In0.57Ge0.34Sn0.09O1.72 glass; ML-r2SCAN with HSE06's shift (remark: a learned potential made the glass; this method failed a lab check); estimated Tauc-plot optical bandgap: 2.54 eV